Within ML-r2SCAN meta-GGA, tetragonal VW2O6 [#136] is found to have a G of 107 GPa.